Surrogate-model predictions.

compound	symmetry	method	ρ(300 K) [micro-ohm cm]
IrRuSi$_4$	P4/mmm	ML-r2SCAN	19.2
Y3Cu7Zn2	R-3m	ML-r2SCAN	32.0
Sc$_3$Mo	Fm-3m	ML-PBEsol	99
Ce$_3$Mn$_2$AlHC$_2$	P3m1	ML-PBEsol	133
Ag$_4$SnTe$_5$	I-4	ML-r2SCAN	81
SnPd$_2$	P6$_3$/mmc	ML-r2SCAN	14.5
Cr2Rh3C	R-3m	ML-r2SCAN	30.0
Pr$_3$Zn$_6$Sn$_4$Pb$_2$	I4/mmm	ML-r2SCAN	38.8
CaTi$_3$MnNb$_{12}$C$_3$N$_6$	Cmcm	ML-PBEsol	62
Pd$_2$Ag$_2$Ga$_7$	C2/m	ML-r2SCAN	22.4
V$_4$SbSe$_4$S$_4$	Cm	ML-r2SCAN	169
Li2Y6C7	R-3m	ML-PBEsol	70